Within ML-DFT (r2SCAN), crystalline VNb on amorphous Al2O3 with 7 O/nm² between them (remark: a learned potential made the glass; this method failed a lab check) is found to have an eWF of 4.2 eV.
CaOs on amorphous HfSiO4 was studied in ML-DFT (r2SCAN) (remark: a learned potential made the glass; this method failed a lab check), where its eWF equals 3.7 eV.
Within ML-DFT (r2SCAN), the crystalline CrTa–amorphous alumina interface, with 7 interfacial O atoms per nm² (remark: a learned potential made the glass; this method failed a lab check) is found to have an eWF of 4.5 eV.
Within ML-DFT (r2SCAN), the crystalline YZrN<sub>2</sub>–amorphous alumina interface (remark: a learned potential made the glass; this method failed a lab check) is found to have an eWF of 3.1 eV.
Within ML-DFT (r2SCAN), the largely disordered LuTi–amorphous hafnium oxide interface, with 4.5 interfacial O atoms per nm² (remark: a learned potential made the glass; this method failed a lab check) is found to have an eWF of 3.4 eV.
Within ML-DFT (r2SCAN), crystalline W3AlN4 on amorphous HfO2 with 4.5 O/nm² between them (remark: a learned potential made the glass; this method failed a lab check) is found to have an eWF of 4.5 eV.
the GaPt–amorphous alumina interface was studied in ML-DFT (r2SCAN) (remark: a learned potential made the glass; this method failed a lab check), where its eWF equals 4.3 eV.
the crystalline titanium carbide–amorphous zirconia interface was studied in ML-DFT (r2SCAN) (remark: a learned potential made the glass; this method failed a lab check), where its eWF equals 4.7 eV.
Within ML-DFT (r2SCAN), the Ca<sub>3</sub>Sc–amorphous hafnium silicate interface (remark: a learned potential made the glass; this method failed a lab check) is found to have an eWF of 3.6 eV.
the crystalline CdTi–amorphous hafnium oxide interface was studied in ML-DFT (r2SCAN) (remark: a learned potential made the glass; this method failed a lab check), where its eWF equals 3.7 eV.
Within ML-DFT (r2SCAN), NbV on amorphous HfO2 with 2 O/nm² between them (remark: a learned potential made the glass; this method failed a lab check) is found to have an eWF of 3.8 eV.
the Al<sub>3</sub>Tl–amorphous alumina interface was studied in ML-DFT (r2SCAN) (remark: a learned potential made the glass; this method failed a lab check), where its eWF equals 3.6 eV.
the SiIn–amorphous hafnium silicate interface, with 7 interfacial O atoms per nm² was studied in ML-DFT (r2SCAN) (remark: a learned potential made the glass; this method failed a lab check), where its eWF equals 4.5 eV.
Within ML-DFT (r2SCAN), the BeGa–amorphous alumina interface, with 2 interfacial O atoms per nm² (remark: a learned potential made the glass; this method failed a lab check) is found to have an eWF of 3.9 eV.
the lanthanum monosilicide–amorphous silica interface was studied in ML-DFT (r2SCAN) (remark: a learned potential made the glass; this method failed a lab check), where its eWF equals 3.1 eV.
Within ML-DFT (r2SCAN), the crystalline TaTiN<sub>2</sub>–amorphous hafnium silicate interface, with 2 interfacial O atoms per nm² (remark: a learned potential made the glass; this method failed a lab check) is found to have an eWF of 4.5 eV.
Within ML-DFT (r2SCAN), the crystalline MoCoN<sub>2</sub>–amorphous zirconia interface (remark: a learned potential made the glass; this method failed a lab check) is found to have an eWF of 4.1 eV.
the crystalline Ru<sub>3</sub>Pt–amorphous zirconia interface was studied in ML-DFT (r2SCAN) (remark: a learned potential made the glass; this method failed a lab check), where its eWF equals 4.7 eV.
Au3Ga on amorphous HfO2 was studied in ML-DFT (r2SCAN) (remark: a learned potential made the glass; this method failed a lab check), where its eWF equals 4.2 eV.
Within ML-DFT (r2SCAN), the Ag<sub>3</sub>Sn–amorphous zirconia interface, with 4.5 interfacial O atoms per nm² (remark: a learned potential made the glass; this method failed a lab check) is found to have an eWF of 5.1 eV.
Within ML-DFT (r2SCAN), the Mo<sub>3</sub>Zn–amorphous silica interface (remark: a learned potential made the glass; this method failed a lab check) is found to have an eWF of 4.0 eV.
the BeW–amorphous zirconia interface was studied in ML-DFT (r2SCAN) (remark: a learned potential made the glass; this method failed a lab check), where its eWF equals 3.9 eV.
the largely disordered LuZn–amorphous alumina interface, with 2 interfacial O atoms per nm² was studied in ML-DFT (r2SCAN) (remark: a learned potential made the glass; this method failed a lab check), where its eWF equals 3.4 eV.